Machine-learning estimates, not calculations

Calculations on silica (100) [P41212] on top of LiAlGe (110) [F-43m] with surrogate r²SCAN+rVV10 yield a W_sep of 2.28 J/m2.
With surrogate r²SCAN+rVV10, we obtain for molybdenum disulfide (0001) [R3m] on top of sodium iodide (100) [Fm-3m] a W_sep of 0.22 J/m2.
Calculations on zinc oxide (10-10) [P63mc] on top of gadolinium vanadate (110) [I41/amd] with surrogate r²SCAN+rVV10 yield a W_sep of 1.01 J/m2.
Calculations on Fm-3m CrN(100) on P-4m2 InGaSb2(100) [zincblende (110)] with surrogate r²SCAN+rVV10 yield a W_sep of 0.71 J/m2.
With surrogate r²SCAN+rVV10, we obtain for ditungsten boride (211) [I4/mcm] on top of platinum (110) [Fm-3m] a W_sep of 5.36 J/m2.
With surrogate r²SCAN+rVV10, we obtain for tungsten (111) [Im-3m] on top of NbPd3 (101) [I4/mmm] a W_sep of 5.58 J/m2.
Calculations on P63/mmc LiO(10-12) on P42/mnm FeGa3(101) with surrogate r²SCAN+rVV10 yield a W_sep of 3.22 J/m2.
With surrogate r²SCAN+rVV10, we obtain for Mo3Ge (100) [Pm-3n] on top of lithium zinc nitride (110) [F-43m] (remark: this method failed a lab check: work of separation) a W_sep of 2.98 J/m2.